# A fitted model's guesses for real and hypothetical materials (not calculations)

We ran ML-r2SCAN with HSE06's shift on a-Hf–Al–Y–Sc–O–N (14.6 at.% Hf, 9.6 at.% Al, 7.7 at.% Y, 6.5 at.% Sc, 55.5 at.% O and 6.2 at.% N) (remark: a learned potential made the glass; this method failed a lab check) and found that its predicted optical band gap (Tauc) is 4.5 eV.

When amorphous As0.56Se0.44 is calculated with ML-r2SCAN with HSE06's shift (remark: a learned potential made the glass; this method failed a lab check), the predicted optical band gap (Tauc) is 1.3 eV.

We ran ML-r2SCAN with HSE06's shift on amorphous As0.43Se0.42Sb0.15 (remark: a learned potential made the glass; this method failed a lab check) and found that its predicted optical band gap (Tauc) is 1.2 eV.

We ran ML-r2SCAN with HSE06's shift on amorphous Al54Si46 oxynitride with 46% N (remark: a learned potential made the glass; this method failed a lab check) and found that its predicted optical band gap (Tauc) is 5.0 eV.

When a-GaHfTe (atomic ratio Ga:Hf:Te = 22:15:63) is calculated with ML-r2SCAN with HSE06's shift (remark: a learned potential made the glass; this method failed a lab check), the predicted optical band gap (Tauc) is 1.1 eV.

When a-Hf–Sr–O (20.6 at.% Hf, 19 at.% Sr and 60.3 at.% O) is calculated with ML-r2SCAN with HSE06's shift (remark: a learned potential made the glass; this method failed a lab check), the predicted optical band gap (Tauc) is 5.3 eV.

We ran ML-r2SCAN with HSE06's shift on amorphous Hf0.62Zr0.25W0.13O2.13 (remark: a learned potential made the glass; this method failed a lab check) and found that its predicted optical band gap (Tauc) is 4.3 eV.

We ran ML-r2SCAN with HSE06's shift on amorphous S0.43La0.31In0.26 (remark: a learned potential made the glass; this method failed a lab check) and found that its predicted optical band gap (Tauc) is 2.0 eV.

When amorphous Ta47Hf44Sr9 oxide is calculated with ML-r2SCAN with HSE06's shift (remark: a learned potential made the glass; this method failed a lab check), the predicted optical band gap (Tauc) is 4.9 eV.

When amorphous Sb0.63Se0.37 is calculated with ML-r2SCAN with HSE06's shift (remark: a learned potential made the glass; this method failed a lab check), the predicted optical band gap (Tauc) is 0.5 eV.

When amorphous Si0.67Mg0.18Al0.15O1.75 is calculated with ML-r2SCAN with HSE06's shift (remark: a learned potential made the glass; this method failed a lab check), the predicted optical band gap (Tauc) is 6.5 eV.

We ran ML-r2SCAN with HSE06's shift on amorphous Hf0.63As0.22Se0.15 (remark: a learned potential made the glass; this method failed a lab check) and found that its predicted optical band gap (Tauc) is 2.7 eV.

We ran ML-r2SCAN with HSE06's shift on amorphous Ge41Ta38Nb21 oxide (remark: a learned potential made the glass; this method failed a lab check) and found that its predicted optical band gap (Tauc) is 4.6 eV.

When amorphous Si0.7P0.17B0.13O2.02 is calculated with ML-r2SCAN with HSE06's shift (remark: a learned potential made the glass; this method failed a lab check), the predicted optical band gap (Tauc) is 7.9 eV.

We ran ML-r2SCAN with HSE06's shift on amorphous zinc tellurium oxynitride (Zn0.6Te0.4O0.573N0.551) (remark: a learned potential made the glass; this method failed a lab check) and found that its predicted optical band gap (Tauc) is 2.5 eV.

We ran ML-r2SCAN with HSE06's shift on amorphous Te0.76B0.13Se0.11 (remark: a learned potential made the glass; this method failed a lab check) and found that its predicted optical band gap (Tauc) is 0.7 eV.

We ran ML-r2SCAN with HSE06's shift on amorphous Se0.63O0.21Bi0.16 (remark: a learned potential made the glass; this method failed a lab check) and found that its predicted optical band gap (Tauc) is 1.8 eV.

When amorphous Si75Sr25 oxynitride with 50% N is calculated with ML-r2SCAN with HSE06's shift (remark: a learned potential made the glass; this method failed a lab check), the predicted optical band gap (Tauc) is 4.9 eV.

We ran ML-r2SCAN with HSE06's shift on amorphous Si0.81Ga0.19Ox (remark: a learned potential made the glass; this method failed a lab check) and found that its predicted optical band gap (Tauc) is 5.6 eV.

When amorphous S35Ge16P14Te35 is calculated with ML-r2SCAN with HSE06's shift (remark: a learned potential made the glass; this method failed a lab check), the predicted optical band gap (Tauc) is 1.0 eV.

We ran ML-r2SCAN with HSE06's shift on amorphous Ta0.61La0.36Ba0.03O2.1 (remark: a learned potential made the glass; this method failed a lab check) and found that its predicted optical band gap (Tauc) is 5.0 eV.

We ran ML-r2SCAN with HSE06's shift on amorphous Ta0.72Hf0.18Ti0.1O2.36 (remark: a learned potential made the glass; this method failed a lab check) and found that its predicted optical band gap (Tauc) is 4.5 eV.

We ran ML-r2SCAN with HSE06's shift on amorphous Ta0.86Hf0.11Ga0.03Ox (remark: a learned potential made the glass; this method failed a lab check) and found that its predicted optical band gap (Tauc) is 4.7 eV.

When amorphous Al0.45Ta0.38Hf0.17O1.96 is calculated with ML-r2SCAN with HSE06's shift (remark: a learned potential made the glass; this method failed a lab check), the predicted optical band gap (Tauc) is 4.9 eV.